Values estimated by a neural network (not calculations).

We ran ML-DFT-r2SCAN on triclinic Cr2UCs2O10 [#2] (remark: without LO-TO splitting) and found that its maximum zone-center phonon frequency (no LO-TO splitting) is 1011 cm^-1. When trigonal Ti3Ac2O9 [#164] is calculated with ML-DFT-r2SCAN (remark: without LO-TO splitting), the maximum zone-center phonon frequency (no LO-TO splitting) is 802 cm^-1. We ran ML-r2SCAN+rVV10 on rhombohedral PbSb2Te4 [#166] (remark: without LO-TO splitting) and found that its maximum zone-center phonon frequency (no LO-TO splitting) is 157 cm^-1. When monoclinic Ag9Sb3Se4S8 [#8] is calculated with ML-r2SCAN+rVV10 (remark: without LO-TO splitting), the maximum zone-center phonon frequency (no LO-TO splitting) is 362 cm^-1. When tetragonal Ti2B [#141] is calculated with ML-DFT-r2SCAN (remark: without LO-TO splitting), the maximum zone-center phonon frequency (no LO-TO splitting) is 634 cm^-1. When rhombohedral TaAlMg2O6 [#146] is calculated with ML-DFT-r2SCAN (remark: without LO-TO splitting), the maximum zone-center phonon frequency (no LO-TO splitting) is 813 cm^-1. When ZnV2O6 [P-1] is calculated with ML-DFT-r2SCAN (remark: without LO-TO splitting), the maximum zone-center phonon frequency (no LO-TO splitting) is 973 cm^-1. When tetragonal ZnSbH2Ga [#107] is calculated with ML-DFT-r2SCAN (remark: without LO-TO splitting), the maximum zone-center phonon frequency (no LO-TO splitting) is 1832 cm^-1.